Output of a DFT surrogate for possibly hypothetical materials (not simulated directly).

ML-r²SCAN run on orthorhombic Mg2Rh2Ca (space group Immm) finished: elastic anisotropy (universal index) = 0.92
ML-r²SCAN run on monoclinic CoCu2Ni2Ge4Ir (space group Cm) finished: elastic anisotropy (universal index) = 0.69
ML-r²SCAN run on trigonal MgSc2Ir3 (space group P-3m1) finished: elastic anisotropy (universal index) = 0.073
ML-r²SCAN run on monoclinic Au3GeP7 (space group P21/m) finished: elastic anisotropy (universal index) = 0.62